Surrogate-model predictions

[surrogate r2SCAN+rVV10] I4/mmm MoSi2(110) on Pbam Ru5Si3(110): interfacial work of separation = 4.7 J m-2
[surrogate r2SCAN+rVV10] TlI(010) (Cmcm) on top of CaF₂(111) (Fm3̄m): interfacial work of separation = 0.3 J m-2
[surrogate r2SCAN+rVV10] Fm-3m Ni(111) on Fd-3m YRh2(100): interfacial work of separation = 3.4 J m-2
[surrogate r2SCAN+rVV10] Fm-3m NiO(100) on P3221 SiO2(10-10): interfacial work of separation = 1.7 J m-2